| Formula | Space group | Case | Theory | Remark | Ionization potential (IP) [eV] |
|---|---|---|---|---|---|
| K6SBr4 | R-3c | (11-20) surface | ML-r2SCAN+rVV10 | - | 3.53 |
| (10-1)-oriented Y4As2Se3 surface | No. 12 | - | ML-r2SCAN+rVV10 | - | 4.78 |
| (11-26)-oriented In3Al2F9 surface | No. 167 | - | ML-DFT-r2SCAN | - | 6.19 |
| KSmF4 | Pnma | (011) surface | ML-DFT-r2SCAN | 4f levels left out | 7.66 |
| (100)-oriented Y2TeSe2 surface | No. 62 | - | ML-r2SCAN+D4 | - | 5.57 |
| LiBe2GaSe4 | I-42m | (102) surface | ML-r2SCAN+rVV10 | - | 6.06 |
| Li3TaSe4 | Pna21 | (100) surface | ML-DFT-r2SCAN | - | 5.89 |
| (130)-oriented ordered Sr0.25Ca0.75Ga2O4 surface | No. 26 | - | ML-DFT-r2SCAN | - | 5.64 |
| (01-11)-oriented Mg2ZnO3 surface | No. 164 | - | ML-r2SCAN+U | - | 5.27 |
| (101)-oriented B2O2S surface | No. 58 | - | ML-r2SCAN+rVV10 | - | 6.89 |
| (100)-oriented Li2BSO4F3 surface | No. 2 | - | ML-DFT-r2SCAN | - | 8.15 |
| (10-11)-oriented CsTiInSiPoO8 surface | No. 146 | - | ML-DFT-r2SCAN | - | 5.27 |
| (10-1)-oriented Rh(BF4)F2 surface | No. 2 | - | ML-r2SCAN+rVV10 | - | 8.41 |
| (010)-oriented CaAl4O7 surface | No. 31 | - | ML-DFT-r2SCAN | - | 6.43 |
| (010)-oriented LuSe2 surface | No. 62 | - | ML-r2SCAN+rVV10 | - | 5.48 |
| (001)-oriented Tl2HgSiS4 surface | No. 121 | - | ML-DFT-r2SCAN | - | 4.97 |
| K3Sc3PaS8 | R-3m | (01-12) surface | ML-r2SCAN+rVV10 | - | 3.00 |
| (100)-oriented Zn2GeO4 surface | No. 62 | - | ML-DFT-r2SCAN | - | 6.85 |
| AlHfVO6 | Pnc2 | (010) surface | ML-DFT-r2SCAN | - | 7.84 |
| (40-1)-oriented ZnAlSiSb3 surface | No. 8 | - | ML-r2SCAN+rVV10 | - | 4.83 |
| (111)-oriented KAl(CN2)2 surface | No. 118 | - | ML-DFT-r2SCAN | - | 4.53 |
| (0001)-oriented GaAlS3 surface | No. 164 | - | ML-r2SCAN+rVV10 | - | 7.20 |
| (100)-oriented Ba3SnTeS4 surface | No. 63 | - | ML-r2SCAN+rVV10 | - | 4.95 |
| Ba2AlO3F | P4/nmm | (102) surface | ML-DFT-r2SCAN | - | 3.72 |
| (0001)-oriented Na2SrSe2 surface | No. 164 | - | ML-DFT-r2SCAN | - | 3.74 |
| (111)-oriented CuV2O6 surface | No. 15 | - | ML-r2SCAN+U+rVV10 | - | 8.08 |
| (110)-oriented ScSiO2N surface | No. 33 | - | ML-r2SCAN+U | - | 6.15 |
| SbSeCl | Pnma | (100) surface | ML-r2SCAN+rVV10 | - | 6.04 |
| (10-17)-oriented ordered AlAs0.5P0.5 surface | No. 160 | - | ML-DFT-r2SCAN | - | 5.70 |
| (001)-oriented Si4O7Te surface | No. 8 | - | ML-DFT-r2SCAN | - | 6.11 |
| (10-10)-oriented LaNbO4 surface | No. 152 | - | ML-DFT-r2SCAN | - | 7.22 |
| (201)-oriented Na5AgCl6 surface | No. 12 | - | ML-DFT-r2SCAN | - | 5.82 |